1. Si2Se3 in Pnma, (101) surface: an ML model of the study of adsorption in HSE06+D4 (starting from r2SCAN's structures) E_ads(H) from HSE06+D4 0.21 eV
2. GaZr3N in Cmcm, (010) slab: ML-RPBE ΔE_Cl (RPBE) -2.60 eV
3. Ca4RhAg in C2/c, (110) surface: ML-RPBE ΔE_S (RPBE) -2.73 eV
4. AlBiO3 in Pcca, (012) slab: an ML model of the study of adsorption in HSE06 (starting from r2SCAN+rVV10's structures) CO adsorption energy (HSE06) -0.17 eV
5. Rh7Zn4As6 in Im-3m, (111) slab: ML-r²SCAN ΔE_CO* (r2SCAN) -1.62 eV
6. ScY5As6 in C2/m, (20-3) slab: ML-RPBE ΔE_H (RPBE) 0.59 eV
7. K3Y2PuO6 in C2/m, (31-1) surface: ML-RPBE ΔE_CO* (RPBE) -0.60 eV
8. Al3Ga3Si2Au14 in P2/c, (21-1) slab: ML-RPBE ΔE_CH3* (RPBE) 0.54 eV